{"formula": "Cr₂VC", "sg": "No. 187", "xc": "ML-DFT (PBEsol)", "estimated bandgap energy [eV]": 0.0}